# Estimates from a network trained on simulations for possibly hypothetical materials (not first-principles results)

* amorphous SiCaBAlON (16.8 at.% Si, 10.2 at.% Ca, 7.8 at.% B, 6.1 at.% Al, 47.8 at.% O and 11.2 at.% N): ML-r²SCAN+rVV10 (remark: a learned potential made the glass) energy of formation -2.7 eV/atom
* CaTl2Se4 [Cccm], at 300 K: ML-r²SCAN+rVV10 lattice contribution to thermal conductivity in the isotopically pure limit 0.7 W m-1 K-1
* Al0.5Ga0.5As0.6875Sb0.3125–Al0.9375Ga0.0625As0.6875Sb0.3125 heterointerface, pseudomorphic on InP(001): ML-HSE06 + spin-orbit coupling (remark: this method failed a lab check) conduction band offset (second layer relative to the first layer) -0.1 eV
* As5Co [Cmmm]: ML-DFT-r2SCAN estimated bandgap 0.0 eV
* Na2PbV2O8 [R-3, No. 148], (01-15) face: ML-DFT-r2SCAN ionization potential (IP) 7.3 eV
* Ag7Zn2Al2 [Imm2], neutral Ag vacancy, Ag-rich: ML-DFT-r2SCAN ΔEf 0.5 eV
* ML PtTe2 supported on Ti(0001): ML-r²SCAN+rVV10 rigid work of separation 2.3 J m-2
* amorphous Mo61Ti20Si19 oxide: ML-r²SCAN+rVV10 (remark: a learned potential made the glass) material density 4.1 g/cm³
* MgAl2SnN4 [P-42_1c, No. 114], for T = 300 K: ML-DFT-r2SCAN lattice contribution to thermal conductivity in the isotopically pure limit 78 W m-1 K-1
* Ti4WIr3 [Im-3m, No. 229]: ML-DFT-r2SCAN plasma energy 4.3 eV
* In0.5625Al0.4375As/In0.875Al0.125P on GaAs(001): ML-HSE06 + spin-orbit coupling (remark: this method failed a lab check) conduction band offset (second layer relative to the first layer) 0.0 eV
* AgSr2Hf3O8(OH) [P-1], (100) surface: ML-DFT-r2SCAN ionization potential (IP) 5.3 eV
* amorphous SiO2/HfO2 interface modified by an oxide layer of 50 at.% Ga and 50 at.% Na on a cation basis: ML-DFT-r2SCAN (remark: a learned potential made the glass; this method failed a lab check; the HfO2 is largely crystalline) Vt shift -0.85 V
* Rb2GdScO4 [P2/c, No. 13]: ML-r²SCAN+rVV10 effective mass of holes 3.0 m_0
* C11H15ClN4O [R3, No. 146]: ML-DFT-r2SCAN conduction-band effective mass 7 m_0
* cubic PdCu3(110) contact to orthorhombic Sb2S3(101), coincidence cell 2: ML-r²SCAN+rVV10 with HSE06 band edges (remark: this method failed a lab check) ΦBn 0.7 eV
* Ca6SbAs2 [C2/m, No. 12]: ML-r²SCAN+D4 shear modulus of elasticity 18 GPa
* Al(111) on KBr(001) (rock salt structure): ML-r²SCAN+rVV10 (remark: this method failed a lab check) interface separation energy 0.3 J m-2
* AgGa3As2Se2 [P-4m2, No. 115]: ML-DFT-r2SCAN conduction-band effective mass 0.07 m_0
* Sm2Ta2As2Pt2O15 [Pnma]: ML-DFT-r2SCAN (remark: 4f levels left out) estimated bandgap 1.8 eV
* HfGe8Pt7O32 [Pnn2, No. 34]: ML-DFT-HSE06 conduction-band effective mass 0.8 m_0
* CaSnO3 (calcium stannate) [Imma, No. 74], O diffusion via vacancies, ion charge: -2, path: the easiest: ML-r²SCAN on a learned potential's paths diffusion barrier 0.6 eV
* TeO2 (tellurium dioxide) [P2_12_12_1, No. 19], Mg interstitial: an ML model of the study of a defect (r²SCAN, against HSE06's band edges, with one trapped carrier's self-interaction removed) (remark: further charges may be stable) defect formation energy E_f (EF at midgap, most favorable chemical potentials) 2.4 eV
* tetragonal TiAl(001) contact to monoclinic As2Te3(001): ML-r²SCAN+rVV10 with HSE06 band edges (remark: this method failed a lab check) ΦBn 0.0 eV